Machine-learning estimates, not calculations

alpha-Al2O3 (R-3c), Sn on the Al site beside a N_O substitution by estimated HSE06 => binding energy with pair and constituents neutral 4.26 eV
diamond, substitutional Sc on the C sublattice paired with interstitial F by ML-HSE06 => binding energy (positive if they attract) (Sc_C(0) + F_i(-1) → Sc_C–F_i(-1)) 1.83 eV
wurtzite GaN, nearest-neighbor pair of a Te_N substitution and antimony on the gallium site by ML-HSE06 (remark: shallow levels aren't counted) => thermodynamic charge transition level (+3/+1) from the valence band 2.92 eV
polar orthorhombic HfO2, single Si atom replacing Hf adjacent to one Re atom in place of a host Hf atom by estimated HSE06 => fixed-charge binding energy for Re_Hf(-3) + Si_Hf(-2) → Re_Hf–Si_Hf(-5) -0.45 eV
HfZrO4 (Pc), nearest-neighbor pair of interstitial Be and substitutional Ga on the Hf sublattice, an ordered alloy by ML-estimated HSE06 (remark: shallow levels aren't counted) => energy of the -1/-3 transition above the valence band top 5.24 eV
2H-MoS2 (P63/mmc), single Mo interstitial in the first coordination shell of the O-on-S substitution by ML-predicted HSE06 => binding energy of the complex formed via O_S(0) + Mo_i(+2) → O_S–Mo_i(+2) 0.23 eV
rutile SnO2 (P42/mnm), Hf on Sn's site next to interstitial Cu by ML-HSE06 => binding energy of the +3 complex 0.3 eV
zinc-blende GaAs, Ta substituting for Ga and S occupying one As site on neighbouring sites by ML-HSE06 => binding energy (positive if they attract) (S_As(+1) + Ta_Ga(+1) → S_As–Ta_Ga(+2)) -0.24 eV
diamond-cubic Ge (Fd-3m), nearest-neighbor pair of a H atom at an interstitial site and W on the Ge site by ML-estimated HSE06 => charge-neutral pair binding energy 1.56 eV
BN (F-43m), Si on N's site next to Y on B's site by estimated HSE06 (remark: shallow levels aren't counted) => ε(0/-1) above the valence band maximum 2.91 eV
ZrSiO4 (I41/amd), F atom at an interstitial site beside a Ti_Si substitution by ML-predicted HSE06 => complex binding energy for total charge +1 0.57 eV
CdTe, interstitially diffusing Au [+1], zinc-blende by ML-predicted HSE06 => rate-limiting migration barrier 0.49 eV
fluorite CaF2, Al on Ca's site next to Al on Ca's site by estimated HSE06 => Fermi-level-dependent binding energy at mid-gap 0.06 eV
4H-SiC, B_Si-N_i pair by ML-estimated HSE06 => defect-pair binding energy for B_Si(-1) + N_i(+1) → B_Si–N_i(0) 2.27 eV
crystalline InGaZnO4, with Ga and Zn ordered in rows, As_Zn-Ca_Ga complex by surrogate HSE06 (remark: shallow levels aren't counted) => location of ε(+2/+1) above the valence band edge 2.02 eV
cubic Sc2O3, interstitial K paired with the N interstitial at nearest-neighbour distance by ML-estimated HSE06 => neutral binding energy 3.55 eV